Output of a DFT surrogate for known or invented materials:

According to ML-RPBE, the (011) facet of Ta$_2$Cr$_3$Pd$_6$Sn (P1, triclinic) has an adsorption energy of H by RPBE of -0.47 eV. According to ML-r2SCAN, the (01$\bar{1}$2) facet of Chevrel phase InMo$_6$S$_8$ has an adsorption energy of O by r2SCAN of 0.39 eV. At the ML-RPBE level, the (110) facet of PtRh$_5$Sn$_6$ (Pmc2$_1$, orthorhombic) shows an adsorption energy of S by RPBE of -0.66 eV. According to ML-RPBE, the (111) facet of YScRuPt (P4mm, tetragonal) has an adsorption energy of N by RPBE of -1.05 eV. At the ML-RPBE level, the (001) surface of Nb4PS4 (I4/mcm) shows an adsorption energy of S by RPBE of 0.40 eV. According to an ML model of the study of adsorption in HSE06 (starting from r2SCAN's structures), the (11$\bar{2}$1) facet of TmIrZn (P$\bar{6}$2m, hexagonal) has an adsorption energy of H by HSE06 of -0.74 eV. According to an ML model of the study of adsorption in HSE06+D4 (starting from r2SCAN+rVV10's structures), the (0001) surface of SrGeTeO6 (P312) has an adsorption energy of H by HSE06+D4 of 0.62 eV. According to an ML model of the study of adsorption in HSE06 (starting from r2SCAN's structures), the (0001) facet of Sr$_3$Fe$_2$IrO$_9$ (P$\bar{3}$m1, trigonal) has an adsorption energy of C by HSE06 of 3.53 eV. At the ML-RPBE level, the (21-30) surface of Mn3Co2Ge5 (P6/mmm) shows an adsorption energy of CO by RPBE of -1.50 eV. At the ML-RPBE level, the (105) facet of MgZnGa$_3$ (I4mm, tetragonal) shows an adsorption energy of H by RPBE of 0.10 eV. According to an ML model of the study of adsorption in HSE06+D4 (starting from r2SCAN's structures), the (010) surface of AgVTe2 (P21/m) has an adsorption energy of H by HSE06+D4 of 0.35 eV. At the ML-r2SCAN level, the (0001) facet of TaNi (R$\bar{3}$m, rhombohedral) shows an adsorption energy of C by r2SCAN of 1.22 eV. At the ML-RPBE level, the (111) facet of La$_6$In$_2$CN (Fm$\bar{3}$m, cubic) shows an adsorption energy of C by RPBE of 2.04 eV. At the ML model of the study of adsorption in HSE06 (starting from r2SCAN's structures) level, the (10$\bar{1}$1) facet of Pt$_3$Sb$_2$ (R32, rhombohedral) shows an adsorption energy of Cl by HSE06 of -0.34 eV. According to ML-RPBE, the (221) facet of Mn$_2$AcNi$_9$ (P4/mbm, tetragonal) has an adsorption energy of OH by RPBE of -0.91 eV. At the ML model of the study of adsorption in HSE06 (starting from r2SCAN's structures) level, the (11-22) surface of PbCoPuO6 (P-31c) shows an adsorption energy of F by HSE06 of 1.12 eV.